A machine-learned model estimated all of the following values to approximate the stated functional; they are not calculations or measurements. Some random noise has been added.

The surrogate HSE06 E$_{bind}$ for neutral pair from neutral constituents (positive = bound) for bromine at the sulfur position complexed with interstitial platinum in molybdenite (molybdenum disulphide) (P6$_3$/mmc, hexagonal) is 0.2 eV.
In this work, the E_bind for neutral pair from neutral constituents (isolated defects minus complex) for Ge-site O neighboring Al in an interstitial position in zinc blende SiGe (ordered alloy) at the surrogate HSE06 level is about 3.5 eV.
In surrogate r2SCAN, the interfacial dopant segregation energy associated with an interstitial silver atom at an interface site in the alpha-FeSi2 (tetragonal)/SiGe (100) stack (remark: an idealized interface) is -1.62 eV.
Within surrogate HSE06, the pairing energy (positive = bound) for neutral defects for Cl(i)-Ti(i) in sinoite (N2OSi2) comes to 5.1 eV.
The predicted Eb (neutral defects, positive = bound) for a defect pair of an interstitial sodium atom and an interstitial manganese atom in diamond-cubic Ge (Fd-3m), using surrogate HSE06, is 1.0 eV.
Estimated complex binding energy for neutral pair from neutral constituents (positive = bound) for cadmium at the silicon position neighboring an interstitial manganese atom in zinc-blende SiGe (alloy with ordered site occupancy) (surrogate HSE06): 1.9 eV.
Surrogate HSE06 puts the E_bind (positive = bound) for neutral pair from neutral constituents for the (Ni_Ge–Co_i) defect complex in α-germanium at 1.34 eV.
Density functional theory with surrogate HSE06 puts the pairing energy (energy cost of separating the pair) for neutral defects for In_Zn–Nb_Zn in zinc telluride at 1.0 eV.
Within the surrogate r2SCAN approximation, the relaxed work of separation (cost per unit area of detaching the film, with the impurity on the more favourable face) for the interface between Nb (110) and polar orthorhombic hafnia-type ZrO2 (210) containing 3.4 atoms/nm² of silicon (remark: not checked against measurements) takes the value about 1.41 J m-2.
The entry for substitutional tellurium in the interfacial region of Ca5Au3/Ge (111) (remark: an idealized interface) records the surrogate r2SCAN best-site segregation energy as about -3.7 eV.
Based on surrogate HSE06, the binding energy of the added interstitial for the defect in Ge made by adding nickel at an interstitial site to a monovacancy with three Al substituted in its first shell (remark: all defects neutral) is estimated at about 2.5 eV.
For an interface between Zr0.7La0.3O1.85 and Si (100) containing substitutional germanium (remark: an idealized interface; a learned potential made the glass), the segregation energy (dopant energy at the best interface site minus that inside the semiconductor) expected from surrogate r2SCAN is 0.0 eV.
We consider a layer of Pt (001) on a substrate of GaPO4 (01-12) with 6.7e14 oxygen atoms per square centimetre sandwiched between them (remark: this method failed a lab check: a work of adhesion's change between two substrates), for which the surrogate r²SCAN+rVV10 separation energy per unit area (after relaxation, impurity kept on the side that minimizes the energy) is about 0.70 J m-2.
Estimated interfacial work of separation (both surfaces relaxed, impurity retained by the one that binds it more strongly) for the Ir (001)/LiTaO3 (10-10) junction incorporating 7.1e14 atoms/cm² of nitrogen (remark: not checked against measurements) (surrogate r2SCAN): 0.4 J m-2.
